| compound | symmetry | case | method | remark | result |
|---|---|---|---|---|---|
| Ca2Hf2AsP3O16 | No. 160 | - | ML-r²SCAN | - | predicted band gap 4.85 eV |
| Ba7In2Se6F8 | C2/m | interstitial F, in the growth that favours it most | ML-r²SCAN+rVV10 with HSE06 band edges | further charges may be stable | formation energy with Fermi level in mid gap 0.77 eV |
| Rb2Sr(WO3)2 | No. 166 | - | ML-r²SCAN | - | hole mass 1.59 m_e |
| As3YN4 | P-4m2 | (001) surface | ML-r²SCAN | - | surface energy 0.45 J/m2 |
| Ag2HgGeS4 | No. 121 | (Ag_Hg + Hg_Ag) defect complex, charge: 0 | ML-r²SCAN+rVV10 | - | energy to exchange two nearby atoms 0.17 eV |
| Ca3Co(CN)3 | No. 176 | - | ML-r²SCAN | without LO-TO splitting | highest zone-center phonon frequency 1820 cm-1 |
| orthorhombic Si2N2O(100) with a cubic Ar(111) overlayer | - | - | ML-r²SCAN+rVV10 with HSE06 band edges | - | valence offset (film less substrate) -0.98 eV |
| a-SiO2–P2O5–B2O3–Na2O (88.9 mol% SiO2, 4.4 mol% P2O5, 3.9 mol% B2O3, 2.8 mol% Na2O) | - | - | ML-r²SCAN+rVV10 | a learned potential made the glass | density 2.22 g/cm³ |
| junction between BaxPb1−xSnO3 (x = 0.5) and PbSnxTi1−xO3 (x = 0.5), strained to PbZr0.5Hf0.5O3 (001) | - | - | an ML model of a dielectric-dependent hybrid with spin–orbit coupling | this method failed a lab check | hole barrier from the first layer into the second -0.73 eV |
| SmTiO2N | No. 31 | (111) slab, from the bulk band edges | ML-HSE | 4f levels left out | ionization energy 5.90 eV |
| Ba2As2TeO9 | No. 2 | - | ML-r²SCAN | - | electronic permittivity 3.31 |
| a-Si0.54Hf0.46O1.53N0.31 | - | - | ML-r²SCAN+rVV10 | a learned potential made the glass | density 5.69 g/cm³ |
| amorphous Ta29Sb9Se62 | - | - | ML-r²SCAN | a learned potential made the glass | static dielectric constant 18.9 |
| Fr2Al14Se20SO4 | No. 2 | - | ML-HSE | - | predicted band gap 2.81 eV |
| cubic ZnSe(110) with a cubic Mg3P2(110) overlayer | - | - | ML-r²SCAN+rVV10 with HSE06 band edges | - | valence offset (film less substrate) -0.11 eV |
| two-layer YPSe4 | - | - | ML-r²SCAN+rVV10 | this method failed a lab check | work of separation 0.238 J/m² |
| ZnSc2CrO6 | No. 221 | - | ML-r²SCAN+U | - | hole mass 3.06 m_e |
| H19C17I3N6 | No. 7 | - | ML-HSE | - | predicted band gap 2.61 eV |
| Zn4GeSe8 | No. 166 | - | ML-r²SCAN | - | bulk modulus 49.9 GPa |
| Ir2TiSe | No. 139 | (001) slab | ML-r²SCAN | - | work function 4.66 eV |
| NbPt deposited on a-ZrO2, interfacial oxygen 7 nm⁻² | - | - | ML-r²SCAN | a learned potential made the glass; this method failed a lab check | effective work function 4.48 eV |
| trigonal Mg3Nb6O11(10-10) with a tetragonal Bi2O2Se(112) overlayer | - | - | ML-r²SCAN+rVV10 with HSE06 band edges | - | valence offset (film less substrate) -1.16 eV |
| Li3Nb9Bi4O30 | P21/c | - | ML-HSE06, on the structure from r²SCAN | - | electronic permittivity in HSE06 5.14 |
| Fr2Gd3Cu4S3Cl9 | No. 11 | - | ML-r²SCAN+rVV10 | - | formation energy -1.87 eV/atom |